Machine-learning estimates, not calculations

{"formula": "Cu3Au(111) on Zr-ended SrZrO3(010) (orthorhombic perovskite structure)", "xc": "ML-r²SCAN+rVV10", "remark": "this method failed a lab check: a work of adhesion's change between two substrates", "interface separation energy [J/m2]": 1.13}
{"formula": "cubic LaPd3 (100)/hexagonal LiPd (0001)", "xc": "ML-r²SCAN+rVV10", "work of separation per unit area [J/m2]": 2.84}
{"formula": "Cmcm HfGe2(001) on Pm-3m HoHg(110)", "xc": "ML-r²SCAN+rVV10", "work of separation per unit area [J/m2]": 2.26}
{"formula": "cubic Mo3Ga (111)/cubic AuZn (111)", "xc": "ML-r²SCAN+rVV10", "work of separation per unit area [J/m2]": 3.39}